| compound | space group | theory | formation energy per atom [eV/atom] |
|---|---|---|---|
| P$_2$S$_5$ (phosphorus pentasulfide) | P$\bar{3}$1m, trigonal | ML-r2SCAN+rVV10 | -0.2 |
| Au$_2$CdTh$_2$ | P4/mbm, tetragonal | ML-r2SCAN | -0.6 |